Surrogate-model predictions

{"formula": "WSi2(001) (I4/mmm)/ZrTe3(001) (P2_1/m)", "xc": "surrogate r2SCAN+rVV10", "work of separation [J/m²]": 0.9}
{"formula": "HfIr3(100) (Pm-3m)/CaI2(0001) (P-3m1)", "xc": "surrogate r2SCAN+rVV10", "remark": "this method failed a lab check: work of separation", "work of separation [J/m²]": 0.5}
{"formula": "PbSe(110) (Fm-3m)/CsF(100) (Fm-3m)", "xc": "surrogate r2SCAN+rVV10", "work of separation [J/m²]": 0.3}
{"formula": "R-3m Bi(0001) on R-3m Sr3P2O8(0001)", "xc": "surrogate r2SCAN+rVV10", "remark": "this method failed a lab check: work of separation", "work of separation [J/m²]": 0.3}
{"formula": "P6222 NbGe2(0001) on Fd-3m YNi2(111)", "xc": "surrogate r2SCAN+rVV10", "work of separation [J/m²]": 3.4}
{"formula": "NiSi2(111) (Fm-3m)/LiF(100) (Fm-3m)", "xc": "surrogate r2SCAN+rVV10", "remark": "this method failed a lab check: work of separation", "work of separation [J/m²]": 0.3}
{"formula": "N-terminated TaN(10−12) (tungsten carbide structure) with an Ir(001) overlayer", "xc": "surrogate r2SCAN+rVV10", "remark": "this method has passed no lab check, and failed one on pairs that react", "work of separation [J/m²]": 3.2}
{"formula": "Bi2O3(10-1) (P2_1/c)/Sr2TiO4(001) (I4/mmm)", "xc": "surrogate r2SCAN+rVV10", "work of separation [J/m²]": 0.6}
{"formula": "La(0001) (P6_3/mmc)/ZrO2(110) (Fm-3m)", "xc": "surrogate r2SCAN+rVV10", "remark": "this method failed a lab check: work of separation", "work of separation [J/m²]": 1.8}
{"formula": "Co(110) (Fm-3m)/TiB2(10-11) (P6/mmm)", "xc": "surrogate r2SCAN+rVV10", "work of separation [J/m²]": 4}
{"formula": "Ag2BaSnS4(001) (I222)/KBr(110) (Fm-3m)", "xc": "surrogate r2SCAN+rVV10", "work of separation [J/m²]": 0.4}
{"formula": "SiO2(101) (α-cristobalite structure) with an Al(001) overlayer", "xc": "surrogate r2SCAN+rVV10", "remark": "this method failed a lab check: a work of adhesion's change between two substrates", "work of separation [J/m²]": 0.2}
{"formula": "P6/mmm YbSi2(10-11) on P63/mcm Zr5Ge3(10-10)", "xc": "surrogate r2SCAN+rVV10", "work of separation [J/m²]": 2.5}
{"formula": "P-6m2 WC(10-10) on I41/amd YSi2(001)", "xc": "surrogate r2SCAN+rVV10", "work of separation [J/m²]": 3.6}
{"formula": "MgGeN2(010) (Pna2_1)/Ba3V2O8(0001) (R-3m)", "xc": "surrogate r2SCAN+rVV10", "work of separation [J/m²]": 0.8}
{"formula": "Cu2ZnGeSe4(101) (I-42m)/CsCl(110) (Pm-3m)", "xc": "surrogate r2SCAN+rVV10", "work of separation [J/m²]": 0.3}
{"formula": "Ta5B6(010) (Cmmm)/Co2MnSi(110) (Fm-3m)", "xc": "surrogate r2SCAN+rVV10", "work of separation [J/m²]": 5}
{"formula": "PtGe2(110) (Pnnm)/GdAlO3(001) (Pnma)", "xc": "surrogate r2SCAN+rVV10", "remark": "this method failed a lab check: work of separation", "work of separation [J/m²]": 0.8}
{"formula": "Ta2C(01-11) (P-3m1)/ThN(111) (Fm-3m)", "xc": "surrogate r2SCAN+rVV10", "work of separation [J/m²]": 3}
{"formula": "HfB12(100) (Fm-3m)/NiSi3P4(100) (I-42m)", "xc": "surrogate r2SCAN+rVV10", "remark": "this method failed a lab check: work of separation", "work of separation [J/m²]": 2.5}
{"formula": "Bi(0001) on SiO2(0001) (quartz structure)", "xc": "surrogate r2SCAN+rVV10", "remark": "this method failed a lab check: a work of adhesion's change between two substrates", "work of separation [J/m²]": 0.2}
{"formula": "R-3m Sr2NBr(10-14) on P63/m Si3N4(10-10)", "xc": "surrogate r2SCAN+rVV10", "work of separation [J/m²]": 1.9}
{"formula": "LaCu2(0001) (P6/mmm)/K2Se(110) (Fm-3m)", "xc": "surrogate r2SCAN+rVV10", "remark": "this method failed a lab check: work of separation", "work of separation [J/m²]": 0.8}
{"formula": "Pd(110) (Fm-3m)/LaTaO4(001) (P2_1/c)", "xc": "surrogate r2SCAN+rVV10", "remark": "this method failed a lab check: work of separation", "work of separation [J/m²]": 1.4}